Predictions of a model fitted to DFT for materials that may not exist (not calculations).

Na2BiSbS4 (space group P-1), (001) surface by ML-DFT-r2SCAN -> ionization energy 4.99 eV
amorphous Al51Hf49 oxide by ML-DFT-r2SCAN (remark: a learned potential made the glass) -> static dielectric constant 13.9
Fe(110) on corundum-structured Ga₂O₃(011̄2) by ML-r2SCAN+rVV10 (remark: this method failed a lab check) -> work of separation 2.19 J/m²
double-layer CoLu₂O₃Br₂ by ML-r2SCAN+rVV10 (remark: this method failed a lab check) -> work of separation 0.303 J/m²
non-crystalline Te₇₀Ag₁₆Sn₁₄ by ML-r2SCAN+rVV10 (remark: a learned potential made the glass) -> formation energy 0.01 eV/atom
amorphous Nb57Co22Si21 oxide by ML-r2SCAN+rVV10 (remark: a learned potential made the glass) -> density 3.97 g/cm³
Y₂MgCu (space group #63) by ML-DFT-r2SCAN -> plasma frequency 2.88 eV
GdLuCo4 (space group P6/mmm) by ML-DFT-r2SCAN -> predicted band gap 0.00 eV